Estimated by a model fitted to DFT

Calculations on Ni on the Ca sublattice paired with O on the F sublattice at nearest-neighbour distance in CaF2 in Fm-3m with surrogate HSE06 yield a binding energy (positive if they attract) (Ni_Ca(-1) + O_F(-1) → Ni_Ca–O_F(-2)) of 0.1 eV.
With ML-predicted HSE06, we obtain for interstitial O as a nearest neighbour of a single Hf vacancy in ferroelectric orthorhombic HfO2 a binding energy (positive if they attract) (v_Hf(-4) + O_i(0) → v_Hf–O_i(-4)) of 1.3 eV.
Calculations on Ta migration by the interstitial mechanism in YOF in R-3m (rhombohedral, charge +2) with ML-r2SCAN yield a migration barrier of 1.89 eV.
With ML-predicted HSE06, we obtain for a complex of carbon substituting for oxygen and an iron interstitial in tetragonal SrTiO3 (remark: shallow levels aren't counted) a transition level above valence band (+5/+1) of 2.51 eV.
With surrogate HSE06, we obtain for substitutional O on the S site with substitutional La on the Mo site as its nearest neighbour in 2H-MoS2 in P63/mmc a stabilization energy of the pair in La_Mo(-1) + O_S(0) → La_Mo–O_S(-1) of 0.76 eV.
With ML-predicted HSE06 hybrid DFT, we obtain for B on Be's site next to interstitial vanadium (V, which isn't a vacancy) in wurtzite BeO in P63mc a binding energy (positive if they attract) (B_Be(+1) + vanadium_i(+1) → B_Be–vanadium_i(+2)) of 0.05 eV.
Calculations on the Re_Si-Si_Hf complex in hafnon, HfSiO4 with ML-estimated HSE06 yield a charge-conserving binding energy for Re_Si(+1) + Si_Hf(0) → Re_Si–Si_Hf(+1) of 0.86 eV.
With surrogate HSE06, we obtain for Fe on Ga's site next to Sr on Ga's site in zinc-blende GaSb in F-43m (remark: shallow levels aren't counted) a transition level above valence band (-1/-2) of 0.21 eV.